Machine-learned estimates follow: all values approximate what the named method would give, and none is a calculation or measurement. Some random noise has been added.

With estimated HSE06, the total binding energy (energy released on assembling the neutral cluster from isolated neutral defects) for a dopant-vacancy complex of composition B2MgV in germanium is 1.63 eV.
If estimated HSE06 is used for a vacancy left by a missing S atom and one La atom in place of a host Zn atom on neighbouring sites in zinc-blende ZnS, the resulting association energy (energy released on pairing, with all species neutral) is 2.0 eV.
Density functional theory with estimated r2SCAN+rVV10 puts the relaxed work of separation for the W(110)/N-ended ε-TaN-type TaN(11-21) interface after the addition of 9.3e14 Cr atoms per square centimetre (remark: this method has passed no lab check, and failed one on pairs that react) at about 4.9 J/m².
Based on estimated r2SCAN, the relaxed work of separation for an interface holding 6.5e14 Al atoms per square centimetre between Au(001) and V-ended aluminium diboride-type VB2(0001) (remark: not checked against measurements) is estimated at 3.4 J/m2.
What does estimated HSE06 give for the association energy (energy released on pairing, with all species neutral) of a pair of adjacent defects in Ge comprising substitutional Ag and an extra Ta atom between lattice sites? about 1.7 eV.
Checked the estimated r2SCAN film-substrate work of separation (including relaxation, with the impurity remaining on the surface where it is more stable) for CaZrO3(001) (orthorhombic perovskite structure) coated with TiAl(101), with a sheet density of 8.7e14 B atoms per cm² at the boundary (remark: not checked against measurements) and got about 1.7 J/m2.
The short answer is that the estimated HSE06 binding energy (separated minus paired, all defects neutral) for a single Sr atom replacing Sn in the first coordination shell of the Sb_O substitutional defect in SnO (P4/nmm) is 0.1 eV.
In the estimated r2SCAN description of substitutional Bi where amorphous Tm0.9Zn0.1O1.45 meets Ge(001) (remark: an idealized interface; a learned potential made the glass), the best-site segregation energy (interface minus semiconductor interior) is -1.1 eV.
The table lists the estimated HSE06 pair binding strength (energy by which the neutral pair lies below its separate neutral constituents) for Na substituting for Ge next to interstitial Na in Ge as 1.6 eV.
Question: For an extra Mo atom between lattice sites as a nearest neighbour of one S atom in place of a host O atom in wurtzite BeO, what is the pairing energy (isolated neutral defects minus neutral pair, positive if bound) in estimated HSE06? Answer: about -0.4 eV.
Estimated r2SCAN puts the best-site segregation energy (interface minus semiconductor interior) for Sn on a host lattice site at the interface of ZrGe2 on Si(001) (remark: an idealized interface) at 0.0 eV.
Here the segregation energy (negative when the best interface site is more stable than a site inside the semiconductor) for a single Hf interstitial at the junction of Mg and SiGe(001) (remark: an idealized interface) is given by estimated r2SCAN as -2.9 eV.
Note on interstitial B at the ScRh3/Si(110) interface (remark: an idealized interface): segregation energy (negative when the best interface site is more stable than a site inside the semiconductor) with estimated r2SCAN is -3.1 eV.
Property: work of separation (relaxed, with the impurity staying on whichever surface gives the lower energy); system: a film of La(111) on W-ended WC(0001) (tungsten carbide structure) with an amount of Zr equivalent to 1.43 ML at the interface (remark: this method has passed no lab check, and failed one on pairs that react); estimated r2SCAN+rVV10 value: 2.2 J/m2.
